Estimates, from a fitted model

For each compound: ML-estimated thermal conductivity [W/(m K)]; ML-estimated energy of formation [eV/at.]; ML-estimated bulk modulus [gigapascals]
La₂Sm₃Hf₂Bi₃O₁₆ 0.95 -3.01 123
KMgZn 27.1 -0.02 16.2
In₁.₉₉Ga₀.₀₁HgS₄ 1.77 -0.63 74
InGeS3 1.89 -0.61 38.6
NdSeCl 1.38 -2.39 65
KAg₃O₂ (C2/m) 1.03 -0.54 40.7
Na2ZrTeO6 3.73 -2.32 138
Sc₀.₉₆Yb₁.₀₄Si₂O₇ 4.84 -3.51 157
Ca₀.₁₁Sr₀.₈₉F₂ 3.95 -4.22 72
Ce₀.₀₆Dy₁.₉₄O₃ 6.0 -3.89 148
LaOSbTe2 1.19 -1.57 44.1
iodine trifluoride 1.14 -1.33 13.5
Cd0.67Zn0.33Te (F-43m) 2.84 -0.52 44.0
Tl2In2CoHg3Te8 0.388 -0.28 28.0
Mg2Sb2Br 1.68 -0.71 32.6
N₀.₂Cs₃.₈HgSe₄HO₀.₅ 0.362 -0.90 15.1
TaSeO2 5.3 -2.21 82
NiCuZr3Ge4 11.3 -0.76 139
Al₀.₃₈₈Ca₂.₉₅₈Fe₀.₀₉₉Ga₁.₅₅₂Mn₀.₀₀₃O₁₂Si₃ 4.47 -3.16 156
CoBiSe 2.74 -0.24 95
Gd₂GeTeO₄ 2.13 -2.78 102
FePSe 12.6 -0.43 130
KY(MoO₄)₂ 3.06 -2.54 61